However they are worded, all statements below give machine-learned estimates of the named method's results, not calculations or measurements. Some random noise has been added.

The ML-HSE06 prediction for the neutral binding energy (referenced to the two isolated neutral defects, positive if pairing is favoured) of one W atom in place of a host Hf atom as a nearest neighbour of an interstitial Ni atom in hafnon, HfSiO4 is 4.8 eV.
With the ML-HSE06 functional, the pair dissociation energy (energy needed to split the neutral pair into isolated neutral defects) for the first-neighbour pair formed by a vacancy on the O sublattice and the Mo interstitial in CeO2 works out to 1.2 eV.
The ML-HSE06 result for the defect-pair binding energy (all species neutral, positive for attraction) of an interstitial Nb atom paired with one N atom in an interstitial position at nearest-neighbour distance in zinc-blende GaAs is 2.6 eV.
The short answer is that the ML-HSE06 pair binding energy (neutral charge states, negative if unbound) for Ru substituting for Sn next to the Ti interstitial in SnO2 is 3.7 eV.
Question: For the 1NN complex of the N adatom with one Li atom in place of a host Mo atom in monolayer MoS2, what is the neutral complex binding energy in ML-HSE06? Answer: about 1.5 eV.
Based on ML-HSE06, the pair binding energy (energy of the isolated neutral defects minus that of the neutral pair) for Si2N2O (Cmc21) containing the F-on-O substitution and interstitial Nb as nearest neighbours is estimated at 1.0 eV.
This section concerns a complex of the V_Ga defect and substitutional Na on the In site at nearest-neighbour separation in In0.5Ga0.5As, with In and Ga in alternate (001) planes (the real alloy is mostly random), whose complex binding energy (sum of the two neutral formation energies minus that of the neutral pair) in ML-HSE06 is about 1.22 eV.
Based on ML-HSE06, the neutral-state binding energy for a complex of a single As atom replacing O and Be on the Sn sublattice at nearest-neighbour separation in litharge-type SnO is estimated at 0.27 eV.
For GeO2 (P42/mnm) containing one Si atom in place of a host O atom and interstitial O as nearest neighbours, ML-HSE06 gives the binding energy (drop in energy from two distant neutral defects to one neutral pair) as 5.8 eV.
Evaluating the complex binding energy (sum of the two neutral formation energies minus that of the neutral pair) for a single As atom replacing O immediately neighbouring an extra Zr atom between lattice sites in α-Al2O3 with ML-HSE06 gives 6.2 eV.
This section concerns one B atom in an interstitial position and Na at a site normally held by Si side by side in zircon, ZrSiO4, whose pair binding energy (neutral charge states, negative if unbound) in ML-HSE06 is 9.4 eV.
Method: ML-HSE06; property: neutral-pair binding energy; structure: a single Na interstitial and the Pd_Al substitutional defect on neighbouring sites in Al2O3 (R-3c); value: 1.6 eV.
